Machine-learning estimates, not calculations

monoclinic Ta₂O₅(100) with an orthorhombic MgSiN₂(010) overlayer by surrogate r2SCAN+rVV10 => work of separation 2.78 J/m²
rhombohedral RbTbSe₂(0001) with a WC-type MoP(101̄1) overlayer by surrogate r2SCAN+rVV10 (remark: this method failed a lab check: work of separation) => work of separation 0.44 J/m²
anti-ThCr2Si2-type La₂BiO₂(103) with a body-centered tetragonal In(001) overlayer by surrogate r2SCAN+rVV10 => work of separation 0.84 J/m²
cubic ZnS(110) with a hexagonal CuS(0001) overlayer by surrogate r2SCAN+rVV10 (remark: this method failed a lab check: work of separation) => work of separation 0.56 J/m²
Pm-3m NbO(100) on F-43m TaRuSb(110) by surrogate r2SCAN+rVV10 (remark: this method failed a lab check: work of separation) => work of separation 3.26 J/m²
α-Ga(001) with a tetragonal VNi₃(101) overlayer by surrogate r2SCAN+rVV10 => work of separation 3.93 J/m²
Pm-3m ZrIr3(100) on I4/m Hf5Te4(110) by surrogate r2SCAN+rVV10 => work of separation 2.78 J/m²
fcc Pb(110) with a cubic LaSn₃(100) overlayer by surrogate r2SCAN+rVV10 => work of separation 1.18 J/m²
monoclinic NbAs₂(201̄) with a C15 ScNi₂(111) overlayer by surrogate r2SCAN+rVV10 => work of separation 3.14 J/m²
orthorhombic PtSi(100) with an α-Pt₂Si(101) overlayer by surrogate r2SCAN+rVV10 => work of separation 2.63 J/m²
tetragonal AuI(001) with a hexagonal LiPd(101̄1) overlayer by surrogate r2SCAN+rVV10 (remark: this method failed a lab check: work of separation) => work of separation 1.14 J/m²
P63/mmc V2GaC(0001) on Cmce CoGe2(201) by surrogate r2SCAN+rVV10 => work of separation 4.36 J/m²
hexagonal Nb₄AlC₃(0001) with a monoclinic NbSb₂(101̄) overlayer by surrogate r2SCAN+rVV10 => work of separation 2.57 J/m²
cubic GeTe(110) with a tetragonal AgLaOS(102) overlayer by surrogate r2SCAN+rVV10 => work of separation 0.62 J/m²
cubic ZnS(110) with an α-Pa(110) overlayer by surrogate r2SCAN+rVV10 (remark: this method failed a lab check: work of separation) => work of separation 2.09 J/m²
anti-PbCl2-type Cs₂S(100) with a kesterite Cu₂ZnSnS₄(100) overlayer by surrogate r2SCAN+rVV10 => work of separation 0.58 J/m²
rhombohedral B₆As(101̄1) with a rhombohedral Ca₂AsI(101̄4) overlayer by surrogate r2SCAN+rVV10 => work of separation 1.11 J/m²
Pm-3n Mo3Ge(110) on Fm-3m CaO(100) by surrogate r2SCAN+rVV10 (remark: this method failed a lab check: work of separation) => work of separation 1.77 J/m²
cubic FeRh(100) with a fluorite-type PtIn₂(111) overlayer by surrogate r2SCAN+rVV10 => work of separation 2.61 J/m²
cubic LaMg(111) with a hexagonal Pt₂Si₃(0001) overlayer by surrogate r2SCAN+rVV10 => work of separation 2.72 J/m²
tetragonal ZrSiS(001) with a hexagonal Ti(0001) overlayer by surrogate r2SCAN+rVV10 => work of separation 3.01 J/m²
tetragonal BaTiO₃(110) with a rhombohedral SrCN₂(112̄0) overlayer by surrogate r2SCAN+rVV10 => work of separation 1.13 J/m²
X₁-La₂SiO₅(100) with a tetragonal ZrO₂(001) overlayer by surrogate r2SCAN+rVV10 => work of separation 1.74 J/m²
trigonal BaMg₂Bi₂(101̄1) with a cubic Ge(110) overlayer by surrogate r2SCAN+rVV10 => work of separation 0.84 J/m²